Surrogate-model predictions

When Co(Si) diffusing via V(Si), q = +2 in SiC (4H) is calculated with ML-predicted r2SCAN, the migration energy is 4.87 eV.